Surrogate-model predictions

ML-predicted r2SCAN+rVV10 predicts that cubic FeNi3 (100)/orthorhombic CaSO4 (010) (remark: this method failed a lab check: work of separation) has a work per unit area to separate the interface into two free surfaces of 0.61 J/m2. ML-predicted r2SCAN+rVV10 gives tetragonal NbRu (101)/loellingite FeAs2 (101) (remark: this method failed a lab check: work of separation) a work per unit area to separate the interface into two free surfaces of 3.7 J/m2. ML-predicted r2SCAN+rVV10 predicts that Fm-3m Pt(100) on Cmcm Ta3N5(001) (remark: this method failed a lab check: work of separation) has a work per unit area to separate the interface into two free surfaces of 2.43 J/m2. ML-predicted r2SCAN+rVV10 gives orthorhombic CoB (110)/MAX-phase Zr2InN (0001) a work per unit area to separate the interface into two free surfaces of 5.4 J/m2. ML-predicted r2SCAN+rVV10 gives orthorhombic Ag3AsS4 (010)/fluorite-type RaF2 (111) a work per unit area to separate the interface into two free surfaces of 1.17 J/m2. ML-predicted r2SCAN+rVV10 gives tetragonal NbAs (001)/orthorhombic SrCaSi (001) (remark: this method failed a lab check: work of separation) a work per unit area to separate the interface into two free surfaces of 2.08 J/m2. ML-predicted r2SCAN+rVV10 predicts that cubic NbN (100)/rhombohedral Sb2Te2Se (0001) (remark: this method failed a lab check: work of separation) has a work per unit area to separate the interface into two free surfaces of 0.73 J/m2. ML-predicted r2SCAN+rVV10 predicts that orthorhombic Pd7Se4 (100)/tetragonal MnPd (101) has a work per unit area to separate the interface into two free surfaces of 2.75 J/m2.